Rough figures, taken from calculations and perturbed at random.

If approximate HSE is used for N on O's site next to S on O's site in wurtzite ZnO (P63mc) (remark: N_O–S_O can rearrange into a lower defect), the resulting transition level above valence band (0/-1) is about 1.76 eV.
Question: For a H interstitial (H_i) in monoclinic ZrO2 (#14), what is the transition level above valence band (+1/-1) in approximate r²SCAN? Answer: about 3.44 eV.
For a system consisting of La on Hf's site next to N on O's site in HfZrO4 (Pc, an ordered alloy) (remark: La_Hf–N_O(+4) has rearranged away from the named sites; La_Hf–N_O(+4) may not be converged), the approximate PBE0 transition level above valence band (+4/+2) is 1.58 eV.
In this work, the transition level above valence band (+3/+1) for the P–O complex (PIn–OP) in zincblende InP at the approximate HSE level is about 0.2 eV.
With approximate PBE0, the transition level above valence band (+1/0) for the Hf–Al complex (HfY–AlY) in cubic Y2O3 is about 5.27 eV.
Approximate HSE transition level above valence band (0/-1) for As on Si's site next to a vacancy of Si in zinc-blende SiGe (F-43m, an ordered alloy) (remark: As_Si–v_Si(0) can rearrange into a lower defect; As_Si–v_Si(-1) can rearrange into a lower defect): about 0.0 eV.
Density functional theory with approximate HSE puts the transition level above valence band (+3/+1) for the C–Sc complex (C_i–Sc_Si) in 4H-SiC (#186) (remark: Sc_Si–C_i(+3) can rearrange into a lower defect; Sc_Si–C_i(+3) may not be converged) at about -0.42 eV.
With the approximate HSE functional, the transition level above valence band (+1/0) for the Si–Si complex (SiB–SiB) in c-BN works out to about 4.63 eV.
For the H–F complex (H_i–F_O) in α-Al2O3 (#167), the transition level above valence band (0/-2) at the approximate HSE level of theory is 7.8 eV.
If you need the transition level above valence band (-1/-2) for the N–N complex (NO–NO) in rutile SnO2 (#136), approximate HSE gives 3.31 eV.
Modelling the O–Cu complex (OAs–CuGa) in zincblende GaAs (#216) with approximate r²SCAN, one finds that the transition level above valence band (0/-1) is 0.37 eV.
If approximate PBE0 is used for the vacancy–F complex (VO–FO) in cubic Sc2O3, the resulting transition level above valence band (+2/+1) is about 4.43 eV.
For reference, the approximate r²SCAN transition level above valence band (+3/+1) for a vacant N site (VN) in hexagonal GaN is 0.08 eV.
Approximate HSE predicts the transition level above valence band (-1/-2) for the Si–Hf complex (SiY–HfY) in bixbyite Y2O3 to be 5.52 eV.
As for the S–N complex (SO–NO) in monoclinic Ga2O3, the transition level above valence band (+1/-1) with approximate PBE0 comes out at about 3.34 eV.
